Surrogate-model predictions

## zinc-blende SiGe in F-43m, complex of P at a site normally held by Ge and La on the Si sublattice at nearest-neighbour separation, an ordered alloy
ML-estimated HSE06 results
energy lowering upon pairing, La_Si(0) + P_Ge(+1) → La_Si–P_Ge(+1): 0.85 eV

## bixbyite Y2O3, Ga_Y-Y_O pair
surrogate HSE06 results
energy gain upon Ga_Y(0) + Y_O(-1) → Ga_Y–Y_O(-1): 2.24 eV

## bulk 2H-WSe2, Cl_i interstitial beside germanium in place of one tungsten atom
estimated HSE06 results
remark: shallow levels aren't counted
0/-1 thermodynamic level (from VBM): 0.27 eV

## monoclinic HfO2, Na at a Hf site beside substitutional Ba on the Hf sublattice
ML-predicted HSE06 results
binding energy (attraction positive) for Ba_Hf(0) + Na_Hf(0) → Ba_Hf–Na_Hf(0): 1.99 eV

## monoclinic ZrO2 in P21/c, Re_Zr substitutional defect next to Hf occupying one Zr site
estimated HSE06 results
pair binding energy (Hf_Zr(0) + Re_Zr(+1) → Hf_Zr–Re_Zr(+1)): 0.02 eV

## rutile GeO2, extra Na atom between lattice sites paired with As occupying one Ge site at nearest-neighbour distance
ML-HSE06 results
reaction energy gain for As_Ge(+1) + Na_i(+1) → As_Ge–Na_i(+2): -0.3 eV

## diamond cubic Si in Fd-3m, interstitial Mn next to interstitial vanadium (V, which isn't a vacancy)
ML-predicted HSE06 results
binding energy (positive if they attract) (between neutral defects): 1.29 eV

## h-BN in P63/mmc, single Cd atom replacing B as a nearest neighbour of B substituting for N
surrogate HSE06 results
binding energy (positive if they attract) (between neutral defects): 2.74 eV

## Sc2O3, Lu_Sc with a neighbouring V_Sc [-3], bixbyite
surrogate r2SCAN results
migration energy: 2.87 eV

## hafnon (HfSiO4), Ge_Hf-F_i pair
estimated HSE06 results
remark: shallow levels aren't counted
E(0/-1) − E_VBM: 1.78 eV

## zircon, ZrSiO4, substitutional Te on the O sublattice beside Mg replacing a Si atom
ML-predicted HSE06 results
remark: shallow levels aren't counted
thermodynamic 0/-1 level above the valence band: 2.84 eV

## 4H-SiC, Mn substituting for C immediately neighbouring Ti occupying one Si site
ML-predicted HSE06 results
equilibrium binding energy at mid-gap: 0.85 eV